Al0.875Ga0.125As/Si0.90625Ge0.09375 on Si0.875Ge0.125(001) | ML-HSE06 with spin–orbit coupling (remark: this method failed a lab check) | hole barrier from the first layer into the second: -0.10 eV
interface of MgS<sub>0.5625</sub>Se<sub>0.4375</sub> with Ge<sub>0.9375</sub>Sn<sub>0.0625</sub> on GaSb(110) | ML-HSE06 with spin–orbit coupling (remark: this method failed a lab check) | hole barrier from the first layer into the second: -2.27 eV